# Estimates from a network trained on simulations for known or invented materials (not calculations)

formula  functional  remark  ε(0)
a-(ZnO)0.912(B2O3)0.036(ZrO2)0.052  ML-r²SCAN  a learned potential made the glass  12.6
a-(In2O3)0.471(SnO2)0.309(GeO2)0.118(ZnO)0.103  ML-r²SCAN  a learned potential made the glass  15.3
a-(Al2O3)0.272(Lu2O3)0.199(HfO2)0.324(SiO2)0.206  ML-r²SCAN  a learned potential made the glass  11.5
a-Al0.41Hf0.31Zr0.28O1.37N0.28  ML-r²SCAN  a learned potential made the glass  17.6
a-Si53C42H5 (density 2.712 g/cm³)  ML-r²SCAN  a learned potential made the glass  13.4
a-(SiO2)0.694(ZrO2)0.269(Al2O3)0.036  ML-r²SCAN  a learned potential made the glass  6.61
a-ZnO–In2O3–SnO2 (57.5 mol% ZnO, 19.8 mol% In2O3, 22.8 mol% SnO2)  ML-r²SCAN  a learned potential made the glass  15.0
amorphous Y54Hf46 oxynitride with 22% N  ML-r²SCAN  a learned potential made the glass  20.6
a-(SnO2)0.429(CaO)0.304(WO3)0.22(Al2O3)0.047  ML-r²SCAN  a learned potential made the glass  13.2
a-Si0.55B0.45O1.06N0.48  ML-r²SCAN  a learned potential made the glass  4.48
a-(SiO2)0.969(Bi2O3)0.031  ML-r²SCAN  a learned potential made the glass  4.24
a-(Nb2O5)0.373(HfO2)0.592(Y2O3)0.035  ML-r²SCAN  a learned potential made the glass  20.4
amorphous Co77Hf23 oxide  ML-r²SCAN  a learned potential made the glass  15.4
a-(SiO2)0.795(Y2O3)0.151(B2O3)0.054  ML-r²SCAN  a learned potential made the glass  6.82
a-(SiO2)0.729(Li2O)0.105(ZnO)0.099(SrO)0.066  ML-r²SCAN  a learned potential made the glass  5.87
amorphous Fe53La35As12 oxide  ML-r²SCAN  a learned potential made the glass  17.5